Estimates, from a fitted model

# ML-estimated C13 [GPa]; ML-estimated formation enthalpy [eV/atom]; ML-estimated Debye characteristic temperature [kelvins]; ML-estimated bulk modulus [gigapascals]; ML-estimated highest zone-centre phonon frequency [THz]
PrLu2 = 22.4, -0.10, 168, 41.9, 4.01
SiCu2O4 = 82, -1.79, 479, 96, 28.6
CeGe5Rh = 63, -0.54, 287, 98, 8.07
Mo5GeB2 = 193, -0.36, 484, 272, 16.6
TeO = 21.1, -0.81, 221, 33.5, 15.9
MgGdO = 56, -2.16, 372, 91, 11.8
Zr0.8Hf0.2SiO4 = 150, -3.53, 683, 230, 30.5
Rb3GaH5 = 6.2, -0.31, 215, 13.1, 44.4
CrGa2 = 47.6, -0.12, 330, 90, 7.46
KSm3F10 = 51, -4.22, 343, 78, 14.5